Predictions of a model fitted to DFT for known or invented materials (not first-principles results)

Calculations on MnGa2MoO8 (space group C2/m) with ML-r²SCAN+U shifted to the HSE06 gap yield a predicted absorption onset energy minus bandgap of 0.555 eV.